Q: What does an ML model of a dielectric-dependent hybrid+SOC give for the BaSnO$_3$–KTaO$_3$ heterointerface, strained to Ca$_{0.5}$Pb$_{0.5}$Hf$_{0.25}$Sn$_{0.75}$O$_3$ (001) (remark: this method failed a lab check)?
A: The conduction band step from the first layer to the second layer is 0.56 eV.

Task: estimate the ML model of a dielectric-dependent hybrid+SOC result for the β-Al$_{0.25}$In$_{0.25}$Ga$_{1.5}$O$_3$–β-(Al$_{0.625}$Ga$_{0.375}$)$_2$O$_3$ heterointerface, strained to β-AlIn$_{0.25}$Ga$_{0.75}$O$_3$ (−201) (remark: this method failed a lab check).
Answer: conduction band step from the first layer to the second layer 0.92 eV

Task: estimate the ML model of a dielectric-dependent hybrid+SOC result for β-Al0.5In0.25Ga1.25O3/β-Al1.5In0.5O3 on β-Al1.5In0.5O3(001) (remark: this method failed a lab check).
Answer: conduction band step from the first layer to the second layer 0.60 eV

Q: What does an ML model of a dielectric-dependent hybrid+SOC give for the β-Ga$_2$O$_3$–β-(Al$_{0.625}$Ga$_{0.375}$)$_2$O$_3$ heterointerface, strained to β-Al$_{0.5}$Ga$_{1.5}$O$_3$ (−201) (remark: this method failed a lab check)?
A: The conduction band step from the first layer to the second layer is 1.06 eV.

Task: estimate the ML model of a dielectric-dependent hybrid+SOC result for the β-(Al$_{0.25}$Ga$_{0.75}$)$_2$O$_3$–β-Al$_{0.5}$In$_{0.25}$Ga$_{1.25}$O$_3$ heterointerface, strained to β-Al$_{1.25}$Ga$_{0.75}$O$_3$ (010) (remark: this method failed a lab check).
Answer: conduction band step from the first layer to the second layer -0.34 eV

Q: What does an ML model of a dielectric-dependent hybrid+SOC give for the La$_{0.5}$Bi$_{0.5}$Sc$_{0.75}$In$_{0.25}$O$_3$–LaAl$_{0.25}$Sc$_{0.75}$O$_3$ heterointerface, strained to SrTiO$_3$ (001) (remark: this method failed a lab check)?
A: The conduction band step from the first layer to the second layer is 1.61 eV.

Task: estimate the ML model of a dielectric-dependent hybrid+SOC result for β-Al0.75Ga1.25O3/β-Sc0.25Al1.75O3 on β-Al0.25In0.5Ga1.25O3(010) (remark: this method failed a lab check).
Answer: conduction band step from the first layer to the second layer 1.05 eV

Q: What does an ML model of a dielectric-dependent hybrid+SOC give for the NaTaO$_3$–BaZrO$_3$ heterointerface, strained to LaInO$_3$ (001) (remark: this method failed a lab check)?
A: The conduction band step from the first layer to the second layer is 1.17 eV.

Task: estimate the ML model of a dielectric-dependent hybrid+SOC result for β-Al1.25In0.5Ga0.25O3/β-Ga2O3 on β-Al0.75In0.25GaO3(010) (remark: this method failed a lab check).
Answer: conduction band step from the first layer to the second layer -0.40 eV

Q: What does an ML model of a dielectric-dependent hybrid+SOC give for SrTiO3/CaSn0.5Ge0.5O3 on Ba0.5Pb0.5TiO3(001) (remark: this method failed a lab check)?
A: The conduction band step from the first layer to the second layer is 0.11 eV.

Q: What does an ML model of a dielectric-dependent hybrid+SOC give for the β-(In$_{0.125}$Ga$_{0.875}$)$_2$O$_3$–β-Al$_{1.25}$In$_{0.5}$Ga$_{0.25}$O$_3$ heterointerface, strained to β-Ga$_2$O$_3$ (−201) (remark: this method failed a lab check)?
A: The conduction band step from the first layer to the second layer is 0.67 eV.

Q: What does an ML model of a dielectric-dependent hybrid+SOC give for BiGaO3/Sr0.5Ca0.5Sn0.5Ti0.5O3 on CaSnO3(001) (remark: this method failed a lab check)?
A: The conduction band step from the first layer to the second layer is 0.77 eV.

Task: estimate the ML model of a dielectric-dependent hybrid+SOC result for the β-Al$_{0.75}$In$_{0.25}$GaO$_3$–β-Al$_{0.75}$In$_{0.5}$Ga$_{0.75}$O$_3$ heterointerface, strained to β-Ga$_2$O$_3$ (010) (remark: this method failed a lab check).
Answer: conduction band step from the first layer to the second layer -0.56 eV

Q: What does an ML model of a dielectric-dependent hybrid+SOC give for the KTa$_{0.5}$Nb$_{0.5}$O$_3$–PbHfO$_3$ heterointerface, strained to Y$_{0.5}$Bi$_{0.5}$Al$_{0.25}$Sc$_{0.75}$O$_3$ (001) (remark: this method failed a lab check)?
A: The conduction band step from the first layer to the second layer is 0.74 eV.

Task: estimate the ML model of a dielectric-dependent hybrid+SOC result for β-Al0.75In0.25GaO3/β-AlGaO3 on β-Al0.5Ga1.5O3(010) (remark: this method failed a lab check).
Answer: conduction band step from the first layer to the second layer 0.62 eV

Task: estimate the ML model of a dielectric-dependent hybrid+SOC result for the PbSnO$_3$–Ba$_{0.5}$Pb$_{0.5}$ZrO$_3$ heterointerface, strained to KTa$_{0.5}$Nb$_{0.5}$O$_3$ (001) (remark: this method failed a lab check).
Answer: conduction band step from the first layer to the second layer 1.10 eV